compound & functional & remark & work of separation [J/m²] \\
\hline
TiRu(100)/RbDyS$_2$(0001) junction & ML-r2SCAN+rVV10 & this method failed a lab check & 0.30 \\
Ta$_2$C(0001)/V$_2$O$_5$(001) junction & ML-r2SCAN+rVV10 & this method failed a lab check & 3.86 \\
SrBiO$_3$(10-1)/NbAs(001) junction & ML-r2SCAN+rVV10 & this method failed a lab check & 4.21 \\
SrHg(111)/SrTe(100) junction & ML-r2SCAN+rVV10 & this method failed a lab check & 0.66 \\
Li$_2$S(111)/ZrRu(110) junction, lattice match 2 & ML-r2SCAN+rVV10 & this method failed a lab check & 1.05 \\
Fd-3m LaRh2(100) on Pnma SrSnO3(010) & ML-r2SCAN+rVV10 & this method failed a lab check & 3.31 \\
Na(111)/Ba$_2$SnO$_4$(001) junction, lattice match 2 & ML-r2SCAN+rVV10 & this method failed a lab check & 0.39 \\
AgInS$_2$(110)/cubic C(111) junction, lattice match 3 & ML-r2SCAN+rVV10 & this method failed a lab check & 2.40 \\
Fm-3m Co(100) on P-421m SrS3(001) & ML-r2SCAN+rVV10 & this method failed a lab check & 2.55 \\
Fm-3m NbN(100) on C2/m SrBi2O4(100) & ML-r2SCAN+rVV10 & this method failed a lab check & 0.69 \\
FeCo(110)/orthorhombic BaSnO$_3$(001) junction & ML-r2SCAN+rVV10 & this method failed a lab check & 2.24 \\
SnTe(110)/LaAsTe(101) junction & ML-r2SCAN+rVV10 & this method failed a lab check & 0.57 \\